Q: What does ML-DFT (r2SCAN) give for triclinic CuMn(CO3)2 (001) [P-1, triclinic]?
A: The valence band maximum below the vacuum level is 6.3 eV.

Task: estimate the ML-DFT (r2SCAN) result for orthorhombic Ba2HfReN5 (010) [Pbcn, orthorhombic].
Answer: valence band maximum below the vacuum level 3.3 eV

Task: estimate the ML-DFT (r2SCAN) result for orthorhombic RhSnI5 (110) [P2_12_12_1, orthorhombic].
Answer: valence band maximum below the vacuum level 6.1 eV

Task: estimate the ML-DFT (r2SCAN) result for triclinic K3Co2TaN4 (001) [P-1, triclinic].
Answer: valence band maximum below the vacuum level 1.4 eV

Q: What does ML-r²SCAN+U+rVV10 give for tetragonal TiTaV2O9F (001) [P4/n, tetragonal]?
A: The valence band maximum below the vacuum level is 9.0 eV.

Task: estimate the ML-r²SCAN+rVV10 result for orthorhombic CaSr2AlP3 (001) [Cmce, orthorhombic].
Answer: valence band maximum below the vacuum level 3.5 eV

Task: estimate the ML-r²SCAN+D4 result for orthorhombic germanium selenide (021) [Pnma, orthorhombic].
Answer: valence band maximum below the vacuum level 5.1 eV

Q: What does ML-DFT (r2SCAN) give for rhombohedral PdHfF6 (01-12) [R-3, rhombohedral]?
A: The valence band maximum below the vacuum level is 8.3 eV.

Q: What does ML-DFT (r2SCAN) give for orthorhombic Tl2Ca2S5 (130) [Cmc2_1, orthorhombic]?
A: The valence band maximum below the vacuum level is 5.2 eV.

Task: estimate the ML-r²SCAN+rVV10 result for orthorhombic barium zincate (001) [Pbca, orthorhombic].
Answer: valence band maximum below the vacuum level 4.2 eV

Q: What does ML-DFT (r2SCAN) give for monoclinic Pb4Zr3SnO12 (001) [P2_1, monoclinic]?
A: The valence band maximum below the vacuum level is 5.5 eV.

Q: What does ML-DFT (r2SCAN) give for pyrochlore Dy2Zr2O7 (100) (remark: 4f levels left out)?
A: The valence band maximum below the vacuum level is 5.2 eV.

Q: What does ML-DFT (r2SCAN) give for monoclinic silver niobate (100) [C2/c, monoclinic]?
A: The valence band maximum below the vacuum level is 5.9 eV.

Q: What does ML-DFT (r2SCAN) give for the (010) surface of BeCN2 [P21/c]?
A: The valence band maximum below the vacuum level is 6.0 eV.

Q: What does ML-DFT (r2SCAN) give for monoclinic BeAt2O6 (001) [P2_1, monoclinic]?
A: The valence band maximum below the vacuum level is 7.1 eV.

Task: estimate the ML-DFT (r2SCAN) result for the (10-1) surface of K8Ag8Bi7RhF40 [P-1].
Answer: valence band maximum below the vacuum level 5.2 eV

Task: estimate the ML-DFT (LDA) result for cubic iron arsenide (110) [F-43m, cubic].
Answer: valence band maximum below the vacuum level 5.1 eV

Q: What does ML-DFT (r2SCAN) give for tetragonal Na2NbGe4O11 (100) [I4/m, tetragonal]?
A: The valence band maximum below the vacuum level is 4.7 eV.

Q: What does ML-r²SCAN+rVV10 give for the (100) surface of AsGa2Se4 [P4/nnc]?
A: The valence band maximum below the vacuum level is 6.1 eV.

Q: What does ML-DFT (r2SCAN) give for trigonal LiLaAl4C4 (0001) [P-3m1, trigonal]?
A: The valence band maximum below the vacuum level is 2.4 eV.

Q: What does ML-DFT (r2SCAN) give for the (001) surface of Ba2Si(BF4)2F6 [C2/m]?
A: The valence band maximum below the vacuum level is 9.7 eV.

Q: What does ML-DFT (r2SCAN) give for the (101) surface of Ag2MgSiSe4 [Pmn21]?
A: The valence band maximum below the vacuum level is 5.5 eV.

Task: estimate the ML-r²SCAN+rVV10 result for the (102) surface of Mg3SnS4 [Pmmm].
Answer: valence band maximum below the vacuum level 4.3 eV

Task: estimate the ML-DFT (r2SCAN) result for the (010) surface of ScAlN2 [Pna21].
Answer: valence band maximum below the vacuum level 4.4 eV

Task: estimate the ML-r²SCAN+rVV10 result for monoclinic Li4AlIn3Te6Se2 (10-1) [P2_1/c, monoclinic].
Answer: valence band maximum below the vacuum level 5.7 eV

Q: What does ML-DFT (r2SCAN) give for the (100) surface of AgCuBeGeS4 [I-4]?
A: The valence band maximum below the vacuum level is 5.7 eV.

Task: estimate the ML-DFT (r2SCAN) result for the (11-2) surface of LaAl(BO3)2 [C2/c].
Answer: valence band maximum below the vacuum level 6.6 eV

Task: estimate the ML-DFT (r2SCAN) result for tetragonal Cd4PS2Br (001) [I-42m, tetragonal].
Answer: valence band maximum below the vacuum level 6.0 eV

Task: estimate the ML-r²SCAN+rVV10 result for orthorhombic K2BeSn5SeS7 (011) [Imma, orthorhombic].
Answer: valence band maximum below the vacuum level 4.4 eV

Q: What does ML-r²SCAN+rVV10 give for rhombohedral FrLuTe2 (0001) [R-3m, rhombohedral]?
A: The valence band maximum below the vacuum level is 1.5 eV.

Q: What does ML-r²SCAN+U give for orthorhombic zinc chromate (100) [Imma, orthorhombic]?
A: The valence band maximum below the vacuum level is 7.9 eV.

Q: What does ML-r²SCAN+U+rVV10 give for triclinic LiZnO2 (001) [P-1, triclinic]?
A: The valence band maximum below the vacuum level is 5.2 eV.